{"compound": "orthorhombic In₂NRu₆Si₂Zr₃", "space_group": "Imm2, orthorhombic", "method": "ML-HSE06", "estimated band gap [eV]": 0.00}